A fitted model's guesses for materials that may not exist.

Crystal & Symmetry & Method & Re εr at 633 nm wavelength \\
\hline
orthorhombic Ca₂RhZn₂ & Immm, orthorhombic & ML-r²SCAN & -5.1 \\
cubic ZrTa₂Zn & F4̄3m, cubic & ML-r²SCAN & -3.0 \\
Ba3SrSb2 & Immm & ML-r2SCAN+rVV10 & 10.0 \\
YAgBi2 & P4/nmm & ML-r2SCAN+rVV10 & 3.8 \\